Surrogate-model predictions for known or invented materials (not calculations)

| formula | space group | functional | result |
|---|---|---|---|
| Ni3Fe4(AsO4)6 | P-1 | ML-r2SCAN+U | Weiss constant θ -109 K |
| Li4PtTiO6 | P1 | ML-r2SCAN shifted to the HSE06 gap | direct contribution to the absorption coefficient at 589 nm 0.0 per μm |
| Ag2Bi2O2SeS | P4mm | ML-r2SCAN | hole effective mass along the c axis 2.02 m_e |
| V2As | Fm-3m | ML-r2SCAN | ρλ 15.2 ×10⁻¹⁶ Ω m² |